Surrogate-model predictions

IrGe4 (10-11) on top of trinickel phosphide (100) by ML-r2SCAN+rVV10 => work of separation 2.5 J/m²
scandium (0001)/CrB-structured tantalum monoboride (101) interface by ML-r2SCAN+rVV10 (remark: this method has passed no lab check, and failed one on pairs that react) => work of separation 3.7 J/m²
scandium trialuminide (110) on top of sodium azide (11-20) by ML-r2SCAN+rVV10 (remark: this method failed a lab check: work of separation) => work of separation 0.8 J/m²
hafnium (0001)/Al-ended 211 MAX-structured Ti2AlC (0001) interface by ML-r2SCAN+rVV10 (remark: this method has passed no lab check, and failed one on pairs that react) => work of separation 3.5 J/m²
tetrapalladium sulfide (001) on top of SnSb2Te4 (0001) by ML-r2SCAN+rVV10 (remark: this method failed a lab check: work of separation) => work of separation 1.9 J/m²
La2TiO5 (001) on top of orthorhombic calcium stannate (100) by ML-r2SCAN+rVV10 => work of separation 1.7 J/m²
I41/a BaMoO4(101) on R-3m Ba3P2O8(01-15) by ML-r2SCAN+rVV10 => work of separation 0.7 J/m²
I4/mcm Hf2Ge(211) on P4/nmm PrOCl(001) by ML-r2SCAN+rVV10 (remark: this method failed a lab check: work of separation) => work of separation 0.6 J/m²
ruthenium (10-11) on top of t-HfO2 (100) by ML-r2SCAN+rVV10 (remark: this method failed a lab check: work of separation) => work of separation 1.7 J/m²
lithium (111) on top of palladium silicide (0001) by ML-r2SCAN+rVV10 => work of separation 2.4 J/m²
RuAl2 (001) on top of SrZnF4 (001) by ML-r2SCAN+rVV10 => work of separation 0.9 J/m²
HoTl (110) on top of antimony (0001) by ML-r2SCAN+rVV10 => work of separation 1.2 J/m²
FeNi (101) on top of Ba3In2O6 (001) by ML-r2SCAN+rVV10 (remark: this method failed a lab check: work of separation) => work of separation 1.6 J/m²
copper (110) on top of AlInN2 (010) [wurtzite (10-10)] by ML-r2SCAN+rVV10 (remark: this method failed a lab check: work of separation) => work of separation 2.3 J/m²
lithium (100) on top of TmAu (111) by ML-r2SCAN+rVV10 => work of separation 1.7 J/m²
titanium carbide (100) on top of 6H silicon carbide (10-10) by ML-r2SCAN+rVV10 (remark: this method failed a lab check: work of separation) => work of separation 3.6 J/m²
Pmmn Cu3Sn(001) on P-3m1 Ni2In3(01-11) by ML-r2SCAN+rVV10 => work of separation 1.8 J/m²
LiGa (111) on top of FeNi (100) by ML-r2SCAN+rVV10 => work of separation 2.4 J/m²
discandium carbide (01-11) on top of TaRu (111) by ML-r2SCAN+rVV10 => work of separation 3.5 J/m²
rubidium calcium fluoride (110) on top of PbTi3O7 (100) by ML-r2SCAN+rVV10 => work of separation 0.6 J/m²
nickel subsulfide (10-11) on top of cobalt aluminide (111) by ML-r2SCAN+rVV10 => work of separation 2.9 J/m²
lithium (110) on top of ErMg (100) by ML-r2SCAN+rVV10 => work of separation 1.4 J/m²
Hf3Te2 (001) on top of Ti3O (0001) by ML-r2SCAN+rVV10 => work of separation 2.2 J/m²
titanium aluminide (101)/FeSi-structured cobalt monosilicide (110) interface by ML-r2SCAN+rVV10 (remark: this method has passed no lab check, and failed one on pairs that react) => work of separation 3.2 J/m²